A fitted model's guesses:

formula; theory; remark; per-atom formation energy [eV/atom]
amorphous Si44B38P18 oxide; ML-r2SCAN+rVV10; a learned potential made the glass; -2.67
amorphous 76.9SnO2–9.9Ta2O5–8.8HfO2–4.4TeO2 (mol%); ML-r2SCAN+rVV10; a learned potential made the glass; -2.12